Estimates, from a fitted model

ML-estimated indentation hardness [GPa]
Zr2Al0.1Rh0.9C, 8.6
N10 Rb1, 1.09
O4 Si1 Te1, 6.9
Si5 Ti6 (Ibam), 15.4
Li1 N1 Ni1, 4.97
YW2, 7.4